Machine-learning estimates, not calculations

surrogate r2SCAN+rVV10 gives the PtSb(10-10) (P6_3/mmc)/Zn(0001) (P6_3/mmc) interface a work of separation W_sep of 1.19 J m⁻².

surrogate r2SCAN+rVV10 predicts that the NbN(100) (Fm-3m)/YAg(111) (Pm-3m) interface has a work of separation W_sep of 1.88 J m⁻².

surrogate r2SCAN+rVV10 predicts that Pm-3m PrCd(100) on Cmc21 HfGeTe4(010) (remark: this method failed a lab check: work of separation) has a work of separation W_sep of 1.85 J m⁻².

surrogate r2SCAN+rVV10 predicts that the FePt(100) (P4/mmm)/MoO2(100) (P2_1/c) interface has a work of separation W_sep of 2.17 J m⁻².

surrogate r2SCAN+rVV10 gives the HfSiO4(100) (I4_1/amd)/CsF(110) (Fm-3m) interface a work of separation W_sep of 0.78 J m⁻².

surrogate r2SCAN+rVV10 gives R-3m Ti5Al2C3(0001) on I41/amd NbBO4(100) (remark: this method failed a lab check: work of separation) a work of separation W_sep of 3.63 J m⁻².

surrogate r2SCAN+rVV10 predicts that the Fe(110) (Im-3m)/Pt2Ge(10-11) (P-62m) interface has a work of separation W_sep of 3.63 J m⁻².

surrogate r2SCAN+rVV10 gives the Ru7B3(0001) (P6_3mc)/Nb3Te(111) (Pm-3n) interface a work of separation W_sep of 5.56 J m⁻².

surrogate r2SCAN+rVV10 predicts that the Ti3AlC2(0001) (P6_3/mmc)/Ti5Al2C3(0001) (R-3m) interface has a work of separation W_sep of 4.64 J m⁻².

surrogate r2SCAN+rVV10 gives the NbPd3(001) (I4/mmm)/KMgF3(100) (Pm-3m) interface (remark: this method failed a lab check: work of separation) a work of separation W_sep of 1.06 J m⁻².

surrogate r2SCAN+rVV10 gives Pm-3m TbZn(100) on Fm-3m Pd(110) a work of separation W_sep of 4.54 J m⁻².

surrogate r2SCAN+rVV10 gives the Zn(10-10) (P6_3/mmc)/Ni2Si(001) (Pnma) interface a work of separation W_sep of 3 J m⁻².

surrogate r2SCAN+rVV10 predicts that the GaSe(0001) (P6_3/mmc)/Ga2Te5(101) (I4/m) interface has a work of separation W_sep of 0.2 J m⁻².

surrogate r2SCAN+rVV10 gives the Sn(100) (I4_1/amd)/Pd3S(001) (Cmcm) interface a work of separation W_sep of 2.59 J m⁻².

surrogate r2SCAN+rVV10 predicts that P-3m1 Ti2O(0001) on Fd-3m LaRh2(100) has a work of separation W_sep of 4.32 J m⁻².

surrogate r2SCAN+rVV10 gives the MgWO4(010) (P2/c)/ScAlO3(110) (Pnma) interface a work of separation W_sep of 1.42 J m⁻².

surrogate r2SCAN+rVV10 gives Pm-3m ZrRh3(100) on P42/mnm MgF2(100) (remark: this method failed a lab check: work of separation) a work of separation W_sep of 0.75 J m⁻².

surrogate r2SCAN+rVV10 predicts that the Ti5Se4(100) (I4/m)/Gd2BiO2(001) (I4/mmm) interface has a work of separation W_sep of 1.43 J m⁻².

surrogate r2SCAN+rVV10 predicts that I4/mmm TaNi2(110) on P-3m1 Ta2C(10-10) has a work of separation W_sep of 5.13 J m⁻².

surrogate r2SCAN+rVV10 gives the NbAu2(11-20) (P6/mmm)/SrHfO3(010) (Pnma) interface (remark: this method failed a lab check: work of separation) a work of separation W_sep of 1.92 J m⁻².

surrogate r2SCAN+rVV10 gives Cmcm TlI(001) on Fm-3m CdO(100) a work of separation W_sep of 0.51 J m⁻².

surrogate r2SCAN+rVV10 predicts that P63/mmc Zn(0001) on I-42d CuGaS2(103) (remark: this method failed a lab check: work of separation) has a work of separation W_sep of 0.92 J m⁻².

surrogate r2SCAN+rVV10 predicts that I4/mmm La2BiO2(101) on Fm-3m NbN(100) has a work of separation W_sep of 1.03 J m⁻².

surrogate r2SCAN+rVV10 gives the 6H SiC(0001)B/FeAs2(001) (Pnnm) interface a work of separation W_sep of 3.12 J m⁻².